These calculated values have been blurred a little, so none is exact

[approximate HSE06] monoclinic HfO2, Mg_Hf-N_O complex: energy gain upon Mg_Hf(0) + N_O(+2) → Mg_Hf–N_O(+2) = 3.33 eV